Estimates, from a fitted model

# ML-estimated linear expansion coefficient [10⁻⁶/K]; ML-estimated atomic volume [Å³]
NaAg2Sn | 30.9 20.4
ZrAlC2I2 | 14.9 23.1
Pd2SiAu | 13.9 14.73
Cs3Na(WO4)2 | 28.8 20.5
NdHO2 | 12.2 12.18
NaMnNO4 (Pnma) | 24.6 12.02
CoBO3 | 6.5 8.10
Cs4Li3In3Te8 | 24.2 36.9
CoFeO3 | 9.1 9.50
CaPrNiO4 | 11.8 12.26
Ir0.2V0.8 | 7.8 13.63
Zn2SiS4 | 8.6 20.4
hexagonal TiMo2RuC2 (P63/mmc, hexagonal) | 6.7 11.75
Ca2OF2 | 17.1 13.91
Ba2Co2O5 | 12.6 14.79
Nb2In0.47Sn0.53C | 8.6 15.63
K2Ba2O3 | 19.2 22.5
K3SnF5 | 30.6 18.72
Al2PbO5 | 7.9 11.12
TiMn2Ge | 14.1 13.63
Ni0.11Zn0.89O | 5.7 11.73
GaP0.955N0.045 | 5.2 19.89
Sn0.87Ge0.13 | 11.7 29.3
Ti3Si0.55Ge0.45C2 | 9.3 12.10
La2Ti3Co0.97Mn0.03O10 | 10.1 11.69
Al2NiH8 | 14.5 9.12
CaGeN2 | 7.2 13.22
Co0.194Mn0.776Mg0.02Ca0.01SiO3 | 8.7 11.43
EuPd3B0.224Ge0.096 | 14.2 17.10
Mn0.8Zn0.2O | 11.0 11.04
Tb0.6Sm0.4Al1.05Ge0.96 | 13.0 20.8
Zr9VSn3SbO28 | 6.2 11.67